Estimated by a model fitted to DFT

When the MgAu(110)/HfC(100) interface is calculated with ML-r²SCAN+rVV10, the work of separation is 1.68 J/m².
We ran ML-r²SCAN+rVV10 on Pnma Cr3C(001) on Pmn21 WTe2(001) and found that its work of separation is 1.84 J/m².
When the Ba3MgNb2O9(0001)/ScAl3N4(010) [wurtzite (11-20)] interface is calculated with ML-r²SCAN+rVV10, the work of separation is 1.75 J/m².
When the BaMoO4(112)/Tb2O2Te(102) interface is calculated with ML-r²SCAN+rVV10, the work of separation is 0.93 J/m².
When the Ir(100)/V5Si3(110) interface is calculated with ML-r²SCAN+rVV10, the work of separation is 6.13 J/m².
When the Bi3Se4(0001)/Ti2O3(0001) interface is calculated with ML-r²SCAN+rVV10, the work of separation is 1.52 J/m².
When the V2AlC(0001)/Sb2Te2Se(0001) interface is calculated with ML-r²SCAN+rVV10 (remark: this method failed a lab check: work of separation), the work of separation is 1.92 J/m².
We ran ML-r²SCAN+rVV10 on an Al(111)/TiSi2(010) (C54 type) stack (remark: this method has passed no lab check, and failed one on pairs that react) and found that its work of separation is 2.33 J/m².